- Si5Te6 (space group R-3m): ML-DFT-HSE06 predicted band gap 0.0 eV
- Cu(111)/1L WSSe (S side down) junction: ML-r²SCAN+rVV10 with HSE06 band edges (remark: this method failed a lab check) electron barrier 0.4 eV
- amorphous SiO$_2$/HfO$_2$ with a mixed-oxide dipole layer (75% P, 25% Ga): ML-DFT-r2SCAN (remark: a learned potential made the glass; this method failed a lab check; the HfO2 is largely crystalline) threshold shift -0.30 V
- TlBiC$_4$O$_8$ (space group Cmcm): ML-DFT-r2SCAN mean electron effective mass 2.3 electron masses
- lithium aluminum bromide (space group Cmmm): ML-DFT-r2SCAN predicted band gap 3.7 eV
- Ni4Th3O4 (space group I4/mmm): ML-DFT-r2SCAN formation energy -2.2 eV per atom
- La$_2$Cu$_2$Al (space group C2/c), aluminum–copper anti-site defect pair, charge: 0: ML-DFT-r2SCAN energy to exchange two nearby atoms 0.5 eV
- Al$_{0.125}$Ga$_{0.875}$As/GaAs on GaAs$_{0.0625}$P$_{0.9375}$(001): ML-HSE06 + SOC (remark: this method failed a lab check) hole barrier from the first layer into the second -0.1 eV
- LiZn$_2$(HAsO$_4$)(AsO$_4$) (space group P3): ML-DFT-r2SCAN formation energy -1.5 eV per atom
- Si$_{0.52}$Al$_{0.34}$Sc$_{0.14}$O$_{1.19}$N$_{0.38}$ glass: ML-DFT-r2SCAN (remark: a learned potential made the glass) formation energy -2.6 eV/atom
- Ta$_2$CN$_2$ (space group P$\bar{3}$m1): ML-DFT-HSE06 predicted band gap 0.0 eV
- Ag(111) on Ca-ended CaTiO3(010) (orthorhombic perovskite structure): ML-r²SCAN+rVV10 with HSE06 band edges electron barrier 1.5 eV
- crystalline Zr$_3$HfN$_4$ electrode on Al$_2$O$_3$: ML-DFT-r2SCAN (remark: a learned potential made the glass; this method failed a lab check) effective work function 4.0 eV
- (110) Al$_2$AsS surface (space group P4/mmm): ML-RPBE adsorption energy of CO by RPBE -0.4 eV
- MgSn2O5 (space group Pbcn), C on O's site: ML-DD-RSH-CAM (remark: further charges may be stable) transition level above valence band (+1/0) 4.1 eV
- PbAs$_2$ (space group Pbam), neutral vacancy on the As sublattice, As-rich: ML-r²SCAN+rVV10 formation energy 1.1 eV